crystal	method	remark	static dielectric constant
HfSiOxNy glass (Hf:Si = 64:36, O:N = 50:50)	ML-DFT-r2SCAN	a learned potential made the glass	17
amorphous Ta32Ge24Ti23Si21 oxide	ML-DFT-r2SCAN	a learned potential made the glass	11
HfLuOxNy glass (Hf:Lu = 94:6, O:N = 50:50)	ML-DFT-r2SCAN	a learned potential made the glass	25
Si0.56Nb0.34K0.1O2.02 glass	ML-DFT-r2SCAN	a learned potential made the glass	8
Al0.35Hf0.33La0.32O1.665 glass	ML-DFT-r2SCAN	a learned potential made the glass	18
Zr0.51Ta0.37Nb0.12O2.245 glass	ML-DFT-r2SCAN	a learned potential made the glass	22
Sb0.45S0.55 glass	ML-DFT-r2SCAN	a learned potential made the glass	20
Zr0.55Nb0.36Hf0.09O2.18 glass	ML-DFT-r2SCAN	a learned potential made the glass	23
Al0.66Ba0.34O1.33 glass	ML-DFT-r2SCAN	a learned potential made the glass	11
Sc0.43In0.42Te0.15 glass	ML-DFT-r2SCAN	a learned potential made the glass	20
amorphous B76Ti15Nb9 oxide	ML-DFT-r2SCAN	a learned potential made the glass	6.3
Ge0.13Si0.21As0.66 glass	ML-DFT-r2SCAN	a learned potential made the glass	14
amorphous Si67Al26Ge7 oxide	ML-DFT-r2SCAN	a learned potential made the glass	4.6
SiLaBOxNy glass (Si:La:B = 58:21:21, O:N = 41:59)	ML-DFT-r2SCAN	a learned potential made the glass	11
B0.79Ti0.15Si0.06O1.605 glass	ML-DFT-r2SCAN	a learned potential made the glass	4.9
amorphous (HfO₂)₀.₇₆₅(Y₂O₃)₀.₂₀₄(B₂O₃)₀.₀₃₁	ML-DFT-r2SCAN	a learned potential made the glass	19
La0.47Ti0.38Nb0.15O1.84 glass	ML-DFT-r2SCAN	a learned potential made the glass	24
amorphous Zr48Ti45La7 oxide	ML-DFT-r2SCAN	a learned potential made the glass	26
amorphous (TeO₂)₀.₇₉₆(La₂O₃)₀.₀₇₅(SnO₂)₀.₀₆₅(HfO₂)₀.₀₆₅	ML-DFT-r2SCAN	a learned potential made the glass	19
Ge0.21As0.41Te0.1Se0.28 glass	ML-DFT-r2SCAN	a learned potential made the glass	14
Bi0.58Al0.33Hf0.09O1.545 glass	ML-DFT-r2SCAN	a learned potential made the glass	20
Hf0.79B0.11Zr0.1O1.945 glass	ML-DFT-r2SCAN	a learned potential made the glass	18
amorphous Ta66Fe34 oxide	ML-DFT-r2SCAN	a learned potential made the glass	18
amorphous W51La39Ni10 oxide	ML-DFT-r2SCAN	a learned potential made the glass	15
HfSrOxNy glass (Hf:Sr = 55:45, O:N = 83:17)	ML-DFT-r2SCAN	a learned potential made the glass	16
Ge0.29Si0.08Te0.2S0.43 glass	ML-DFT-r2SCAN	a learned potential made the glass	11
Hf0.83Ta0.1Al0.07O2.015 glass	ML-DFT-r2SCAN	a learned potential made the glass	19
amorphous Zr42Hf37Si11Ta10 oxide	ML-DFT-r2SCAN	a learned potential made the glass	19
amorphous Si68Y26Al6 oxide	ML-DFT-r2SCAN	a learned potential made the glass	7.2
Li0.5Nb0.5O1.5 glass	ML-DFT-r2SCAN	a learned potential made the glass	19
Hf0.54N0.3H0.16 glass (density 2.516 g/cm³)	ML-DFT-r2SCAN	a learned potential made the glass	17
amorphous La52Sc48 oxynitride with 10% N	ML-DFT-r2SCAN	a learned potential made the glass	25